Surrogate-model predictions

Formula	Method	Remark	Work of separation [J/m²]
tetragonal WSi₂(101) deposited on orthorhombic PdP₂O₆(010)	estimated r2SCAN+rVV10	this method failed a lab check: work of separation	1.1
Fm-3m Th(110) on Cmcm TiSi2(001)	estimated r2SCAN+rVV10	-	2.71
tetragonal InBi(001) deposited on tetragonal Nb₂₁S₈(100)	estimated r2SCAN+rVV10	-	1.68
Fddd TiSi2(111) on I4/mmm Y2BiO2(103)	estimated r2SCAN+rVV10	-	1.12
TiN(001)/corundum-type In₂O₃(112̄0)	estimated r2SCAN+rVV10	this method failed a lab check: a work of adhesion's change between two substrates	1.92
cubic PrPt₂(111) deposited on cubic Si(100)	estimated r2SCAN+rVV10	this method failed a lab check: work of separation	3.26
tetragonal FePt(001) deposited on cubic PtAl(100)	estimated r2SCAN+rVV10	-	3.19
tetragonal Mo₅Si₃(100) deposited on rhombohedral IrF₃(101̄1)	estimated r2SCAN+rVV10	this method failed a lab check: work of separation	3.55
Pm-3m PrCd(110) on Cmcm TaB(010)	estimated r2SCAN+rVV10	-	3.47
cubic Ag(110) deposited on orthorhombic ScAlO₃(001)	estimated r2SCAN+rVV10	this method failed a lab check: work of separation	0.99
Cr(110)/HfSiO₄(100)	estimated r2SCAN+rVV10	this method failed a lab check: a work of adhesion's change between two substrates	1.3
cubic InP(100) deposited on tetragonal SrTiN₂(001)	estimated r2SCAN+rVV10	-	0.91
cubic TiW(100) [bcc (100)] deposited on cubic ThGe(100)	estimated r2SCAN+rVV10	-	3.37
cubic AlP(100) deposited on orthorhombic Sr₂Si(001)	estimated r2SCAN+rVV10	-	1.62
R-3 Pd20Te7(01-12) on Pm-3m HfIr3(100)	estimated r2SCAN+rVV10	-	3.96
cubic K₂Te(110) deposited on orthorhombic CaZrO₃(010)	estimated r2SCAN+rVV10	-	0.5